These notes report only estimates from a machine-learned model of what the named methods would give, not calculations or measurements. Some random noise has been added.

For the relaxed separation work of NiAl(110)/WB(112) (α-MoB structure) with a sheet density of 1.2e15 Si atoms per cm² between film and substrate (remark: not checked against measurements), ML-estimated r2SCAN yields 1.9 J/m².
Estimated complex binding energy (sum of the two neutral formation energies minus that of the neutral pair) for the As_O substitutional defect next to Y at a site normally held by Al in LaAlO3 (ML-estimated HSE06): about -0.82 eV.
Applied to the Rh(111)/lithium niobate-type LiNbO3(11-20) junction incorporating 8.2e14 atoms/cm² of Mg (remark: this method failed a lab check: a work of adhesion's change between two substrates), ML-estimated r2SCAN+rVV10 gives the interfacial work of separation as 1.8 J/m2.
Property: pair binding energy (neutral charge states, negative if unbound); system: ZnS (F-43m) with an empty Zn lattice site sitting right next to Ru at an interstitial site; ML-estimated HSE06 value: 5.5 eV.
Question: For the Nb(110)/La2O3(0001) (A-type sesquioxide structure) stack with 0.42 ML of O between the layers (remark: this method failed a lab check: a work of adhesion's change between two substrates), what is the work of separation (relaxed separated slabs minus the joined interface, per unit area, with the impurity on its preferred side) in ML-estimated r2SCAN+rVV10? Answer: about 1.6 J/m².
For a single As atom replacing Si at the interface that Si(110) forms with TiN (remark: an idealized interface), the best-site segregation energy expected from ML-estimated r2SCAN is -1.45 eV.
We report the ML-estimated HSE06 binding energy (neutral pair relative to its separate neutral parts, positive if bound) for the As-on-O substitution paired with Ca on the Hf sublattice at nearest-neighbour distance in HfO2 (P21/c) as 2.4 eV.
The value we adopt for the ML-estimated HSE06 neutral-pair binding energy (positive when the pair is more stable than its separate neutral parts) of substitutional Te on the Si site adjacent to one Cd atom in place of a host Si atom in Si is about 2.5 eV.
In the case of the dopant-decorated vacancy NSeV in Ge (remark: all defects neutral), the total cluster binding energy from ML-estimated HSE06 is 3.83 eV.
